Machine-learning estimates (not calculations):

Within ML-r2SCAN+rVV10, CuAl(11-2) on Cu2ZnGeTe4(001) (remark: this method failed a lab check) is found to have a work of separation W_sep of 1.55 J m⁻².
Within ML-HSE06 hybrid DFT, Cs3RbPdTe in Pmn21 is found to have an estimated bandgap of 1.76 eV.